Estimates, from a fitted model

For each compound: ML-estimated Debye temperature θ_D [K]; ML-estimated formation enthalpy per atom [eV/atom]; ML-estimated coefficient of linear thermal expansion [10⁻⁶ K⁻¹]; ML-estimated elastic modulus [GPa]
Ru2Sr: 220, 0.11, 10.8, 94
Nb6Mn11EuO29: 470, -2.5, 8.3, 153
Pnnm CrAs2: 430, -0.22, 11.4, 194
LaNi2Ga0.04B1.96C: 480, -0.47, 9.6, 186
BiMg: 160, -0.27, 18.5, 40.3
CdSb2: 170, -0.03, 8.9, 42.6
Nb0.2Mn2.8: 430, -0.07, 17.6, 199
Cs7Co4F15: 220, -2.7, 23.7, 38.4
Ir2Ba15S15: 220, -2.2, 14.3, 60
Cmcm Ru2GaNdC: 310, -0.45, 8.6, 164
O7Os2Zn2: 480, -1.3, 4.8, 198
LiB4: 1100, -0.26, 10.2, 255
Ir2V4Br: 320, -0.50, 10.7, 181
Ge6TbV6: 510, -0.46, 10.1, 245
V4YSi8: 650, -0.49, 10.0, 284
La3Ni2B1.3Ba0.7N2.9: 300, -1.0, 10.8, 131
GaOsI: 170, -0.20, 13.7, 65
ZnTi9Li2Ge4C6: 590, -0.74, 10.3, 243
Fm-3m Mg2.97Lu0.03Ge: 390, -0.22, 19.9, 76
SiLa3: 190, -0.49, 10.2, 61
KSbSr: 200, -0.9, 21.6, 36.6
SmRbTe2: 170, -1.6, 18.4, 42.2
SnCrKO4: 420, -2.2, 10.9, 124
GaCuMn3: 400, -0.12, 15.8, 159
Mg0.4In0.6: 200, -0.14, 24.5, 40.9
Co2Si0.92Ge0.08: 500, -0.40, 11.8, 264
Hf(CrO4)2: 350, -2.2, 7.6, 81
ClF5: 180, -0.71, 44.0, 13.1
F-43m LuMgNi4: 340, -0.40, 12.6, 166
P4332 Ni2BPd3: 320, -0.20, 11.9, 174
Re2Cu: 380, 0.08, 7.3, 332
AuBi3: 120, 0.01, 16.8, 41.0